Calculated results with some random noise added

When Au on Si's site next to Te on Si's site in diamond cubic Si [Fd-3m] is calculated with approximate HSE, the binding energy Eb (Au_Si⁻ + Te_Si⁺ ⇌ (Au_Si-Te_Si)⁰, energy released on pairing) is 1.85 eV.
We ran approximate HSE on the Zr_Hf–Y_Hf complex in monoclinic HfO₂ [P2₁/c, #14] (remark: the host may rearrange around Y_Hf(+1)) and found that its binding energy Eb (Fermi level at the host's own trapped hole's level, energy released on pairing) is 0.07 eV.
When C on Si's site next to interstitial H in 3C-SiC [F-43m] is calculated with approximate HSE, the binding energy Eb (C_Si⁰ + Hᵢ⁺ ⇌ (C_Si-Hᵢ)⁺, energy released on pairing) is 1.65 eV.
We ran approximate HSE on the Mg_Al–C_Al complex in corundum (Al₂O₃) and found that its binding energy Eb (Fermi level in the middle of the gap, energy released on pairing) is 0.95 eV.